Estimates, from a fitted model

Columns: ML-estimated formation enthalpy [eV/atom]; ML-estimated heat conductivity [W/(m K)]; ML-estimated melting point [K]; ML-estimated volume per atom [Å³ per atom]; ML-estimated modulus of rigidity [GPa]
Cr10Ti7 intermetallic | -0.02, 29.0, 1700, 13.99, 65
TbH2.755F0.145 | -0.79, 3.94, 1400, 10.23, 49.5
silver vanadium selenide Ag7VSe6 | -0.25, 0.294, 1000, 22.1, 12.8
AlSe | -1.0, 14.3, 1400, 24.3, 18.1
AgSiS | -0.29, 0.89, 1000, 19.70, 23.1
strontium tungsten nitride Sr3WN4 | -1.1, 2.85, 1800, 18.46, 33.4
CaTaInGa2O8 | -2.6, 2.26, 1800, 12.93, 46.5
Cd2N6 | 0.53, 2.96, 660, 14.73, 15.5